- triclinic AlMo₃O₆ (P1̄): ML-r2SCAN meta-GGA estimated minimum direct band gap 0.48 eV
- trigonal scandium tellurate (Sc₂TeO₆) (P3̄1m): ML-r2SCAN meta-GGA estimated minimum direct band gap 3.68 eV
- tetragonal YbY₂O₄Br (P4/mmm): ML-r2SCAN meta-GGA estimated minimum direct band gap 0.85 eV
- triclinic Y₃AsSe₆ (P1̄): ML-r2SCAN+rVV10 estimated minimum direct band gap 1.71 eV
- monoclinic BaCoSbO₅ (C2/c): ML-r2SCAN meta-GGA estimated minimum direct band gap 1.14 eV
- tetragonal Nb₂InGaW₂O₁₂ (P4₂nm): ML-HSE06 hybrid DFT estimated minimum direct band gap 1.49 eV
- Mn2Fe3F15 (C2/c): ML-r2SCAN meta-GGA estimated minimum direct band gap 1.24 eV
- tetragonal K₂Ca₂BiSb (P4mm): ML-r2SCAN+rVV10 estimated minimum direct band gap 1.76 eV
- rhombohedral Th₂CdZnAs₂N₂ (R3̄m): ML-r2SCAN+rVV10 estimated minimum direct band gap 1.08 eV
- Ba3As14 (R-3m): ML-HSE06 hybrid DFT estimated minimum direct band gap 1.62 eV
- monoclinic SiOTe (P2₁/c): ML-HSE06 hybrid DFT estimated minimum direct band gap 2.71 eV
- monoclinic C₂₄H₁₆Br₄Cu₂NiN₈ (P2₁/c): ML-HSE06 hybrid DFT estimated minimum direct band gap 2.51 eV
- Ca3ZnSb2O9 (P-3m1): ML-r2SCAN meta-GGA estimated minimum direct band gap 2.06 eV
- monoclinic Rb₃AsBr₆ (P2₁/c): ML-HSE06 hybrid DFT estimated minimum direct band gap 3.90 eV
- Ag2YGaTe4 (I-42m): ML-GW (G₀W₀@HSE06) estimated minimum direct band gap 1.85 eV
- monoclinic GeSb₂S₄ (C2/m): ML-r2SCAN+rVV10 estimated minimum direct band gap 0.87 eV
- monoclinic CsNa₃Ga₄Te₈ (Cc): ML-HSE06 hybrid DFT estimated minimum direct band gap 2.10 eV
- monoclinic MgBi₂TeSe₆ (C2/c): ML-r2SCAN+rVV10 estimated minimum direct band gap 0.98 eV
- ZnAl4As4O (R3m): ML-r2SCAN meta-GGA estimated minimum direct band gap 1.27 eV
- monoclinic Bi₂AlAsP₂ (P2): ML-r2SCAN+rVV10 estimated minimum direct band gap 0.77 eV
- triclinic Mo₃H₁₄FGe₂InP₂O₇ (P1̄): ML-HSE06 hybrid DFT estimated minimum direct band gap 3.39 eV
- Ba4Sr6Li10O15 (R-3m): ML-HSE06 hybrid DFT estimated minimum direct band gap 4.75 eV
- GeBi6Te10 (R-3m): ML-HSE06 hybrid DFT estimated minimum direct band gap 0.83 eV
- trigonal SrNiO₂ (P3m1): ML-r2SCAN+U estimated minimum direct band gap 2.43 eV
- orthorhombic SmScSe₃ (Cmcm): ML-r2SCAN+rVV10 (remark: 4f levels left out) estimated minimum direct band gap 0.92 eV
- hexagonal Ba₆CoIr₃O₁₂ (P6̄): ML-r2SCAN+rVV10 estimated minimum direct band gap 0.57 eV
- monoclinic Ga₆SnSe₉S₃ (P2₁/c): ML-r2SCAN+rVV10 estimated minimum direct band gap 1.68 eV
- triclinic UVO₃(PO₄)(SO₄) (P1̄): ML-r2SCAN+D4 estimated minimum direct band gap 1.59 eV
- ErScAlBO6 (Cc): ML-r2SCAN meta-GGA (remark: 4f levels left out) estimated minimum direct band gap 5.12 eV
- LiNbO3 (R3c): ML-r2SCANh estimated minimum direct band gap 4.88 eV
- rhombohedral Na₆PaBi₃I₄O₂₄ (R3m): ML-r2SCAN meta-GGA estimated minimum direct band gap 2.28 eV
- monoclinic KCu₃S₂ (C2/m): ML-r2SCANh estimated minimum direct band gap 1.41 eV